{"compound": "tetragonal Ba3PdO4", "space_group": "I4/mmm", "method": "ML-r2SCAN meta-GGA", "strongest infrared line's intensity [km/mol]": 2227}
{"compound": "monoclinic Sr4NbInSb12O38", "space_group": "P2_1", "method": "ML-r2SCAN meta-GGA", "strongest infrared line's intensity [km/mol]": 2618}
{"compound": "monoclinic K2MgO2", "space_group": "P2_1/c", "method": "ML-r2SCAN meta-GGA", "strongest infrared line's intensity [km/mol]": 356}
{"compound": "orthorhombic SiGe2O5", "space_group": "Cmcm", "method": "ML-r2SCAN+U and PBEsol+U", "strongest infrared line's intensity [km/mol]": 1654}
{"compound": "rhombohedral CuVO2", "space_group": "R-3m", "method": "ML-r2SCAN meta-GGA", "strongest infrared line's intensity [km/mol]": 1592}
{"compound": "orthorhombic NaCdPO4", "space_group": "Pna2_1", "method": "ML-r2SCAN meta-GGA", "strongest infrared line's intensity [km/mol]": 764}
{"compound": "orthorhombic MnSbS2Cl", "space_group": "Pnma", "method": "ML-r2SCAN meta-GGA", "strongest infrared line's intensity [km/mol]": 650}
{"compound": "rhombohedral Na3LiFeH6", "space_group": "R-3m", "method": "ML-r2SCAN meta-GGA", "strongest infrared line's intensity [km/mol]": 2696}
{"compound": "monoclinic ScGeBO5", "space_group": "P2_1/c", "method": "ML-r2SCAN+U and HSE06", "strongest infrared line's intensity [km/mol]": 1339}
{"compound": "Ag2In2TeSe3", "space_group": "C2", "method": "ML-r2SCAN+rVV10 and r2SCAN", "strongest infrared line's intensity [km/mol]": 226}
{"compound": "Cu3NbSiS3", "space_group": "R3m", "method": "ML-r2SCAN meta-GGA", "strongest infrared line's intensity [km/mol]": 464}
{"compound": "ZnNiAl4O8", "space_group": "R3m", "method": "ML-r2SCAN+U and HSE06", "strongest infrared line's intensity [km/mol]": 2505}
{"compound": "orthorhombic Ba3Pb2(AlO3)3Cl", "space_group": "C222_1", "method": "ML-r2SCAN meta-GGA", "strongest infrared line's intensity [km/mol]": 1844}
{"compound": "tetragonal Rb3ZnH5", "space_group": "I4/mcm", "method": "ML-r2SCAN meta-GGA", "strongest infrared line's intensity [km/mol]": 3257}
{"compound": "orthorhombic Ga2SiSe4", "space_group": "I222", "method": "ML-r2SCAN+rVV10 and HSE06", "strongest infrared line's intensity [km/mol]": 452}
{"compound": "trigonal ZnAl2P2S", "space_group": "P3m1", "method": "ML-r2SCAN meta-GGA", "strongest infrared line's intensity [km/mol]": 1085}
{"compound": "trigonal Nb2FeNi3O9", "space_group": "P-3c1", "method": "ML-r2SCAN+U and HSE06", "strongest infrared line's intensity [km/mol]": 3593}
{"compound": "monoclinic CsK28Mg7Si3As17", "space_group": "P2_1", "method": "ML-r2SCAN+rVV10 and r2SCAN", "strongest infrared line's intensity [km/mol]": 782}
{"compound": "orthorhombic SnAl4O7", "space_group": "Pmn2_1", "method": "ML-r2SCAN meta-GGA", "strongest infrared line's intensity [km/mol]": 1272}
{"compound": "monoclinic TiAl2O5", "space_group": "P2_1/c", "method": "ML-r2SCAN meta-GGA", "strongest infrared line's intensity [km/mol]": 1313}
{"compound": "Ni-diopside (CaNiSi2O6)", "method": "ML-r2SCAN+U and HSE06", "strongest infrared line's intensity [km/mol]": 1310}
{"compound": "LuNb4In3Pb16O32", "space_group": "P63mc", "method": "ML-r2SCAN meta-GGA", "strongest infrared line's intensity [km/mol]": 7044}
{"compound": "cubic LiBr", "space_group": "Fm-3m", "method": "ML-r2SCAN+rVV10 and r2SCAN", "strongest infrared line's intensity [km/mol]": 705}
{"compound": "La11Ta2B3Se9O17", "space_group": "P-1", "method": "ML-r2SCAN meta-GGA", "strongest infrared line's intensity [km/mol]": 4264}
{"compound": "tetragonal Sr3Co2O4I2", "space_group": "I4/mmm", "method": "ML-r2SCAN+U and HSE06", "strongest infrared line's intensity [km/mol]": 2520}
{"compound": "BaLaAuTe2S", "space_group": "Cmcm", "method": "ML-r2SCAN+rVV10 and r2SCAN", "strongest infrared line's intensity [km/mol]": 365}
{"compound": "orthorhombic MgSnN2", "method": "ML-r2SCAN meta-GGA", "strongest infrared line's intensity [km/mol]": 699}
{"compound": "orthorhombic Li3V4Zn2Hg3P3O24", "space_group": "Pna2_1", "method": "ML-r2SCAN meta-GGA", "strongest infrared line's intensity [km/mol]": 3461}
{"compound": "triclinic BaAg2GeTeS3", "space_group": "P1", "method": "ML-r2SCAN meta-GGA", "strongest infrared line's intensity [km/mol]": 369}
{"compound": "BeBr2", "space_group": "P-3m1", "method": "ML-r2SCAN+U+rVV10 and HSE06", "strongest infrared line's intensity [km/mol]": 1268}
{"compound": "PdSnF6", "space_group": "R-3", "method": "ML-r2SCAN and HSE06", "strongest infrared line's intensity [km/mol]": 826}
{"compound": "Cs23Ti12O35", "space_group": "Cm", "method": "ML-r2SCAN+U and HSE06", "strongest infrared line's intensity [km/mol]": 5022}